# Values estimated by a neural network for known or invented materials

Q: What does ML-r2SCAN, quasi-harmonic to first order give for tetragonal CaPdGaSi2 (I-4m2)?
A: The r²SCAN orientation-averaged coefficient of linear thermal expansion at 300 K is 14.5 10⁻⁶/K.

Task: estimate the ML-r2SCAN+rVV10 result for amorphous Se42Zr37Sc17Si4 oxide (remark: a learned potential made the glass).
Answer: formation energy -2.54 eV atom⁻¹

Q: What does ML-r2SCAN+U give for monoclinic Na4Mn2(Au2O7)F6 (P2/c)?
A: The mh is 9.6 mₑ.

Q: What does ML-HSE06 with spin–orbit coupling give for the interface of AlP0.25As0.75 with In0.4375Al0.4375Ga0.125As0.0625P0.9375, pseudomorphic on GaAs(001) (remark: this method failed a lab check)?
A: The conduction band offset Ec(In0.4375Al0.4375Ga0.125As0.0625P0.9375) − Ec(AlAs0.75P0.25) is 0.16 eV.